Machine-learning estimates, not calculations

1. Fd-3m LaMg2(100) on P4/mmm FePt(001): ML-r2SCAN+rVV10 work of separation (WoS) 3.44 J/m^2
2. cubic Ni(110) on a cubic V(111) substrate: ML-r2SCAN+rVV10 work of separation (WoS) 5.36 J/m^2
3. cubic MgSe2(100) on a cubic CdTe(100) substrate: ML-r2SCAN+rVV10 work of separation (WoS) 0.56 J/m^2
4. Pm-3m LaSn3(111) on P-3m1 Ba5Nb4O15(0001): ML-r2SCAN+rVV10 (remark: this method failed a lab check: work of separation) work of separation (WoS) 0.59 J/m^2
5. F-43m TaRuSb(100) on P4/nmm SrHBr(001): ML-r2SCAN+rVV10 work of separation (WoS) 0.69 J/m^2
6. cubic SrTe(100) on a cubic PbSe(110) substrate: ML-r2SCAN+rVV10 work of separation (WoS) 0.45 J/m^2
7. cubic TiTc(111) on a hexagonal SrAg5(10-10) substrate: ML-r2SCAN+rVV10 work of separation (WoS) 2.57 J/m^2
8. CuZn(110) on a ZrO2(−111) (baddeleyite type) substrate: ML-r2SCAN+rVV10 (remark: this method failed a lab check: a work of adhesion's change between two substrates) interfacial cleavage energy 0.84 J/m^2
9. rhombohedral RbSmS2(0001) on a cubic GaSb(111)A substrate: ML-r2SCAN+rVV10 work of separation (WoS) 0.3 J/m^2
10. tetragonal BiOBr(001) on a tetragonal BaTiO3(100) substrate: ML-r2SCAN+rVV10 work of separation (WoS) 0.58 J/m^2
11. cubic CrN(100) on a rhombohedral CuRhO2(10-11) substrate: ML-r2SCAN+rVV10 work of separation (WoS) 2.29 J/m^2
12. P3221 SiO2(10-10) on Fdd2 PtF4(010): ML-r2SCAN+rVV10 work of separation (WoS) 2.51 J/m^2